Approximate values from a learned model for possibly hypothetical materials

When La2Se4Ga5 [P-4m2, tetragonal] is calculated with ML-r²SCAN, the interband ε2 (1 eV) is 19.
When SrTb6Se8 [R-3] is calculated with ML-r²SCAN, the interband ε2 (1 eV) is 7.
We ran ML-r²SCAN on the Nb-V-In compound Nb2V3In [I4/mmm, tetragonal] and found that its interband ε2 (1 eV) is 39.
When Pr5ErInGa3Cu4 [F-43m, cubic] is calculated with ML-r²SCAN, the interband ε2 (1 eV) is 35.
We ran ML-r²SCAN on OsAlP (osmium aluminum phosphide) [Pnma, orthorhombic] and found that its interband ε2 (1 eV) is 13.
We ran ML-r²SCAN+rVV10 on AlSnBi [R3m] and found that its interband ε2 (1 eV) is 39.
When Ca4CrSi7Ir4Rh4 [I4/mmm, tetragonal] is calculated with ML-r²SCAN, the interband ε2 (1 eV) is 29.
We ran ML-r²SCAN on Y12MgZn10Bi [P2/m] and found that its interband ε2 (1 eV) is 20.
When CaCuAlSi2 (calcium copper aluminum silicide) [R-3, rhombohedral] is calculated with ML-r²SCAN, the interband ε2 (1 eV) is 12.
When the Sr-Al compound Sr3Al2 [P-3m1, trigonal] is calculated with ML-r²SCAN, the interband ε2 (1 eV) is 26.
When Hf5CuGe3 (hafnium copper germanide) [P63/mcm, hexagonal] is calculated with ML-r²SCAN, the interband ε2 (1 eV) is 26.
We ran ML-r²SCAN on Lu7ZrCo14Si15 (lutetium zirconium cobalt silicide) [I4/mmm, tetragonal] and found that its interband ε2 (1 eV) is 30.
We ran ML-r²SCAN+rVV10 on the La-Au-Zn compound LaAuZn2 [P4/nmm, tetragonal] and found that its interband ε2 (1 eV) is 43.
We ran ML-r²SCAN on KNaSr4P (potassium sodium strontium phosphide) [R-3, rhombohedral] and found that its interband ε2 (1 eV) is 14.
When the Ac-Pt-Ga compound AcPtGa [P-6m2, hexagonal] is calculated with ML-r²SCAN, the interband ε2 (1 eV) is 37.
We ran ML-r²SCAN+rVV10 on CuPoBi14Rh3 [P4/mmm, tetragonal] and found that its interband ε2 (1 eV) is 52.
When Ni3RuSb3 (nickel ruthenium antimonide) [C2/m, monoclinic] is calculated with ML-r²SCAN+rVV10, the interband ε2 (1 eV) is 38.
When Sr2In3Sn [Pmm2] is calculated with ML-r²SCAN, the interband ε2 (1 eV) is 14.
We ran ML-r²SCAN on the Ta-Fe-Zn compound Ta6FeZn [P2/m, monoclinic] and found that its interband ε2 (1 eV) is 55.
We ran ML-r²SCAN on the Ti-Ta-Mg compound TiTaMg6 [P-6m2, hexagonal] and found that its interband ε2 (1 eV) is 38.
When Sr3Ga8Cu6PdRh4 [R-3m, rhombohedral] is calculated with ML-r²SCAN, the interband ε2 (1 eV) is 35.
When Pu2Hf2Ga12CuSe [Cmmm] is calculated with ML-r²SCAN, the interband ε2 (1 eV) is 45.
We ran ML-r²SCAN on Ca2Mn2Al6InPd5 [Pbam, orthorhombic] and found that its interband ε2 (1 eV) is 37.
When MnFe14Cu3Si4Ru [Pmmm, orthorhombic] is calculated with ML-r²SCAN, the interband ε2 (1 eV) is 39.